Surrogate-model predictions for materials that may not exist:

crystal  symmetry  method  predicted minimum direct band gap [eV]
monoclinic Al2 Mg1 O8 Rb3  C2/m, monoclinic  ML-DFT-HSE06  2.8
orthorhombic F1 O6 Ta2 Y1  Imma, orthorhombic  ML-DFT-r2SCAN  3.8
orthorhombic Ba2 Cr1 O6 W1  Pmmm, orthorhombic  ML-DFT-HSE06  1.5
Sr3GaTe4Cl  I4/mcm  ML-DFT-HSE06  2.2